Estimated by a model fitted to DFT

## ZrIr3(111) [Pm-3m]/BaAgSb(0001) [P63/mmc] interface
ML-estimated r²SCAN+rVV10 results
remark: this method failed a lab check: work of separation
W_sep: 0.91 J/m²